{"compound": "tetragonal Y3Rh2Pd", "space_group": "P4/mmm", "method": "ML-r2SCAN meta-GGA", "cohesive energy with spin-orbit coupling [eV/atom]": 5.38}
{"compound": "monoclinic Cr6Se2S4F9", "space_group": "Cm", "method": "ML-r2SCAN meta-GGA", "states at Fermi level [per eV per atom]": 0.217}
{"compound": "triclinic ordered Sr0.875Ca0.125F2", "space_group": "P1", "method": "ML-r2SCAN+U", "net magnetic moment [μB per atom]": 0.001}
{"compound": "Sr2Co2Al3", "space_group": "Pm", "method": "ML-r2SCAN meta-GGA", "absorption of a small sphere in water (700 to 1350 nm) [μm²/μm³]": 6.70}